Estimated by a model fitted to DFT

According to ML-estimated r2SCAN+rVV10, rhombohedral ScCl3(0001) grown on orthorhombic AlInN2(110) [wurtzite (10-10)] has a work of separation of 0.4 J/m^2.

According to ML-estimated r2SCAN+rVV10, P6/mmm TiB2(0001) on R-3c PrAlO3(10-14) (remark: this method failed a lab check: work of separation) has a work of separation of 2.5 J/m^2.

According to ML-estimated r2SCAN+rVV10, hexagonal Ru(10-10) grown on monoclinic TiO(201) has a work of separation of 4.1 J/m^2.

According to ML-estimated r2SCAN+rVV10, cubic LuMg(100) grown on rhombohedral RbSmO2(10-14) (remark: this method failed a lab check: work of separation) has a work of separation of 1.8 J/m^2.

According to ML-estimated r2SCAN+rVV10, R-3c Ti2O3(0001) on P-31m BaSb2O6(10-11) (remark: this method failed a lab check: work of separation) has a work of separation of 2.8 J/m^2.

At the ML-estimated r2SCAN+rVV10 level, Pm-3m Sr3SnO(100) on R-3m AgScO2(01-12) (remark: this method failed a lab check: work of separation) shows a work of separation of 1.5 J/m^2.

According to ML-estimated r2SCAN+rVV10, tetragonal XeIF7(001) grown on orthorhombic Bi2TeO6(010) has a work of separation of 0.4 J/m^2.

According to ML-estimated r2SCAN+rVV10, cubic CrN(100) grown on tetragonal ThOTe(001) has a work of separation of 0.6 J/m^2.

At the ML-estimated r2SCAN+rVV10 level, orthorhombic In4Se3(010) grown on tetragonal ThOSe(001) shows a work of separation of 0.4 J/m^2.

At the ML-estimated r2SCAN+rVV10 level, hexagonal LiPd(0001) grown on orthorhombic Fe3Al2Si4(010) shows a work of separation of 3.3 J/m^2.

According to ML-estimated r2SCAN+rVV10, tetragonal YB4(001) grown on MoSi2-type TaNi2(001) has a work of separation of 4 J/m^2.

At the ML-estimated r2SCAN+rVV10 level, cubic PrB6(111) grown on TaN(11-20) (P-6m2) shows a work of separation of 3.1 J/m^2.

According to ML-estimated r2SCAN+rVV10, rhombohedral Bi(01-12) grown on rhombohedral As(0001) has a work of separation of 0.4 J/m^2.

According to ML-estimated r2SCAN+rVV10, Fm-3m VN(100) on I-4 ZnAl2Te4(100) (remark: this method failed a lab check: work of separation) has a work of separation of 0.4 J/m^2.

At the ML-estimated r2SCAN+rVV10 level, an Au(111)/V2O5(001) stack (remark: this method failed a lab check: a work of adhesion's change between two substrates) shows a work of separation of 0.5 J/m^2.

According to ML-estimated r2SCAN+rVV10, Fd-3m TiW(100) [bcc (100)] on P63cm YInO3(10-10) (remark: this method failed a lab check: work of separation) has a work of separation of 2.9 J/m^2.

According to ML-estimated r2SCAN+rVV10, Pm-3m BaZrO3(100) on P213 FeSi(100) has a work of separation of 2.5 J/m^2.

At the ML-estimated r2SCAN+rVV10 level, hexagonal Mg(10-11) grown on orthorhombic Ba2PdF6(100) (remark: this method failed a lab check: work of separation) shows a work of separation of 1.2 J/m^2.

According to ML-estimated r2SCAN+rVV10, hexagonal LaGa2(10-12) grown on hexagonal C(0001) has a work of separation of 0.7 J/m^2.

According to ML-estimated r2SCAN+rVV10, a V(110)/YAlO3(100) stack (remark: this method failed a lab check: a work of adhesion's change between two substrates) has a work of separation of 2.3 J/m^2.

According to ML-estimated r2SCAN+rVV10, orthorhombic Na2PtO2(010) grown on tetragonal PbClF(001) has a work of separation of 0.7 J/m^2.

According to ML-estimated r2SCAN+rVV10, P3121 AlPO4(10-10) on Cmc21 Si2N2O(110) has a work of separation of 1.6 J/m^2.

At the ML-estimated r2SCAN+rVV10 level, rhombohedral Ti2O3(11-20) grown on tetragonal TiH2(112) shows a work of separation of 2.3 J/m^2.

At the ML-estimated r2SCAN+rVV10 level, fcc Cu(110) grown on cubic CsPbF3(100) (remark: this method failed a lab check: work of separation) shows a work of separation of 0.7 J/m^2.